{"compound": "Zr2FeNi9", "space_group": "No. 123", "method": "ML-DFT (r2SCAN)", "largest principal value of ω_p [eV]": 2.58}
{"compound": "Sn2FeRuP2", "space_group": "Ibam", "method": "ML-DFT (r2SCAN)", "largest principal value of ω_p [eV]": 2.65}
{"compound": "RuNi4Ga8", "space_group": "No. 139", "method": "ML-DFT (r2SCAN)", "largest principal value of ω_p [eV]": 4.66}
{"compound": "La2Fe2PtSi3", "space_group": "Immm", "method": "ML-DFT (r2SCAN)", "largest principal value of ω_p [eV]": 2.04}
{"compound": "Pd6Sn2Ge", "space_group": "No. 12", "method": "ML-DFT (r2SCAN)", "largest principal value of ω_p [eV]": 5.94}
{"compound": "ErGa2", "space_group": "No. 194", "method": "ML-DFT (r2SCAN)", "largest principal value of ω_p [eV]": 3.34}
{"compound": "NiVRh4Ga2", "space_group": "No. 123", "method": "ML-DFT (r2SCAN)", "largest principal value of ω_p [eV]": 2.07}
{"compound": "TiAu3B4", "space_group": "P63/m", "method": "ML-DFT (r2SCAN)", "largest principal value of ω_p [eV]": 4.27}
{"compound": "La2YPd4Sn3", "space_group": "No. 115", "method": "ML-DFT (r2SCAN)", "largest principal value of ω_p [eV]": 3.44}
{"compound": "(O2)Au2F7", "space_group": "No. 147", "method": "ML-r2SCAN+rVV10", "largest principal value of ω_p [eV]": 1.13}
{"compound": "InSnP", "space_group": "No. 156", "method": "ML-r2SCAN+rVV10", "largest principal value of ω_p [eV]": 5.37}
{"compound": "Nb4MoZn3", "space_group": "Pmmm", "method": "ML-DFT (r2SCAN)", "largest principal value of ω_p [eV]": 4.19}